# Approximate values from a learned model for real and hypothetical materials (not calculations)

crystal  symmetry  method  remark  result
FrKMnCl4  #11  ML-r²SCAN+U+rVV10  -  formation enthalpy -1.98 eV/atom
amorphous Al39Hf35Zr26 oxide  -  ML-r2SCAN meta-GGA  a learned potential made the glass  static dielectric constant 16.4